A fitted model's guesses for possibly hypothetical materials (not calculations).

Calculations on Mg3BaS4 [Pmn21] with ML-HSE06 yield an estimated SOC-corrected minimum direct gap of 4.04 eV.
Calculations on Ga$_{2}$BaO$_{4}$ [R$\bar{3}$m, no. 166] with ML-r2SCAN+rVV10 yield an estimated SOC-corrected minimum direct gap of 3.30 eV.
With ML-HSE06, we obtain for C$_{2}$H$_{6}$O$_{2}$ [C2/c, no. 15] an estimated SOC-corrected minimum direct gap of 7.48 eV.
With ML-r2SCAN+rVV10, we obtain for Bi$_{4}$PaYCa$_{2}$ [P2/m, no. 10] an estimated SOC-corrected minimum direct gap of 0.24 eV.